Estimates, from a fitted model

# ML-estimated highest Raman-active frequency [cm⁻¹]; ML-estimated thermal conductivity k [W/(m K)]; ML-estimated elastic modulus [GPa]
cubic CeRu₄Sn₁₂ (Im-3): 240, 2.28, 126
BiSbOSe₂: 430, 0.98, 62
Nd₂Be₂O₅: 850, 3.08, 213
monoclinic CuRb₂Cl (P2₁/c): 190, 1.55, 13.0
I₃OF₂: 690, 0.92, 20.9
SrTb₆H₂O₁₁: 1300, 1.51, 157
Sr₃CaNb₂O₉: 830, 2.12, 177